Within ML-r2SCAN+rVV10, monoclinic C₈H₁₀Cl₂O₄Pt₂ (P2₁/c) is found to have an energy separation between the two highest valence bands of 0.00 eV. Within ML-DFT (r2SCAN), tetragonal CuAg₂Au₃ (P4/mmm) is found to have an optical reflectivity R at 633 nm of 87 %.